Within ML-r2SCAN+U, cubic LiIn2MoF6 (space group Fm-3m) is found to have an estimated VBM–CBM gap of 3.02 eV.

Within ML-r²SCAN, Al with Sn in solid solution (550 K) is found to have a ΔG_seg at grain boundaries of -0.67 eV.

Within ML-r2SCAN with HSE06 band edges, niobium incorporated on the molybdenum sublattice (Nb_Mo) in alpha-Bi2Mo3O12 (in the growth that favours it most) (remark: further charges may be stable) is found to have a formation energy ΔEf with the Fermi level at the center of the bandgap of 1.46 eV.

Within ML-r²SCAN, rhombohedral Ti10Hg7N6 (space group R3m) is found to have a plasma frequency of 3.36 eV.